Machine-learning estimates, not calculations

rutile SnO2, interstitial Mn and In on the Sn sublattice side by side | ML-estimated HSE06 | charge-neutral pair binding energy 2.89 eV
HfZrO4 in Pc, W on the Hf site beside Ca in place of one Hf atom, an ordered alloy | ML-HSE06 | complex binding energy, Ca_Hf(0) + W_Hf(+2) → Ca_Hf–W_Hf(+2) 0.33 eV
monoclinic ZrO2 in P21/c, complex of B replacing a Zr atom and a H atom at an interstitial site | ML-estimated HSE06 | binding energy (positive if they attract) (between neutral defects) 5.27 eV
wurtzite GaN in P63mc, substitutional Sr on the Ga sublattice next to interstitial F | ML-HSE06 | complex binding energy with E_F at mid-gap 0.31 eV
bixbyite In2O3 in Ia-3, 1NN complex of an interstitial H atom with S on the O sublattice | ML-HSE06 | reaction energy gain for S_O(+4) + H_i(+1) → S_O–H_i(+5) -1 eV
zinc-blende GaAs, Ca on Ga's site next to W on Ga's site | surrogate HSE06 | pair binding energy for a Fermi level at the conduction band's bottom 0.08 eV
anatase TiO2, Ta at a site normally held by Ti next to the Ba-on-Ti substitution | ML-estimated HSE06 | complex binding energy with E_F at the host's own trapped hole's level -0.15 eV
monoclinic HfO2 in P21/c, one S atom in place of a host O atom adjacent to an interstitial Fe atom | ML-HSE06 | binding energy for S_O(0) + Fe_i(0) → S_O–Fe_i(0) 0.46 eV
crystalline InGaZnO4, with Ga and Zn ordered in rows, complex of Sn substituting for Zn and substitutional Ti on the Ga sublattice | ML-HSE06 | binding energy of the neutral pair -0.21 eV
theta-Al2O3, complex of As on the Al site and Zn replacing an Al atom | estimated HSE06 | binding energy of the pair in charge state -3 -0.75 eV
GaSb-I, N_i defect next to one Si atom in place of a host Sb atom | surrogate HSE06 | binding energy (Fermi level at mid-gap) 0.48 eV
CuAu-I ordered InGaAs2 in P-4m2, Li on Ga's site next to a vacancy of Ga, an ordered alloy | surrogate HSE06 | pair binding energy (Li_Ga(0) + v_Ga(-1) → Li_Ga–v_Ga(-1)) 0.87 eV
4H-SiC, complex of Te occupying one C site and the H interstitial at nearest-neighbour separation | surrogate HSE06 | fixed-charge binding energy (q = +3) -0.61 eV
wurtzite ZnO, Mg substituting for Zn paired with a single Mo atom replacing Zn at nearest-neighbour distance | surrogate HSE06 | binding energy (positive if they attract) (Mg_Zn(0) + Mo_Zn(+3) → Mg_Zn–Mo_Zn(+3)) -0.1 eV
diamond cubic Si in Fd-3m, Fe on Si's site next to interstitial Mn | surrogate HSE06 | binding energy (positive if they attract) (between neutral defects) 0.7 eV
diamond (C), complex of Ge substituting for C and the N interstitial at nearest-neighbour separation | ML-estimated HSE06 | binding energy (positive if they attract) (Ge_C(0) + N_i(0) → Ge_C–N_i(0)) 0.1 eV